Estimated by a model fitted to DFT

| Formula | Case | Theory | Remark | Result |
|---|---|---|---|---|
| 3C-SiC | N-on-Si substitution immediately neighbouring K on the Si sublattice | estimated HSE06 | shallow levels aren't counted | transition level for 0/-1 relative to the VBM 1.19 eV |
| wurtzite GaN | O interstitial immediately neighbouring a single Hf atom replacing Ga | ML-HSE06 | shallow levels aren't counted | E(+1/-1) − E_VBM 2.08 eV |